None of the values below was calculated or measured; each is a machine-learned estimate of what the named method would yield. Some random noise has been added.

Based on estimated HSE06, the interstitial binding energy (relative to the existing neutral cluster and a distant neutral interstitial, positive if bound) for an extra Au atom between lattice sites trapped by a vacancy decorated with two C on adjacent substitutional sites in Ge is estimated at 4.6 eV.
For Sn on a host lattice site and one Cu atom in an interstitial position side by side in Ge (remark: all defects neutral), the defect-pair binding energy expected from estimated HSE06 is 0.3 eV.
For the 1NN complex of an interstitial Ru atom with substitutional H on the O site in wurtzite ZnO, estimated HSE06 gives the pairing energy (isolated neutral defects minus neutral pair, positive if bound) as 1.5 eV.
Using estimated r2SCAN, we find that the work of separation after relaxation for the interface between Nb(110) and β-YF3-type YF3(010) containing 1.3e15 H atoms per square centimetre (remark: not checked against measurements) is about 0.1 J/m².
In the estimated HSE06 description of the nearest-neighbour configuration of one S atom in an interstitial position and Bi at a site normally held by P in zinc-blende InP, the neutral-pair binding energy (positive when the pair is more stable than its separate neutral parts) is 0.3 eV.
Within the estimated r2SCAN approximation, the film-substrate work of separation (including relaxation, with the impurity remaining on the surface where it is more stable) for a layer of Zr(0001) on a substrate of Hf-ended HfB2(0001) (aluminium diboride structure) with 13.5 atoms/nm² of H sandwiched between them (remark: not checked against measurements) takes the value 2.55 J/m2.
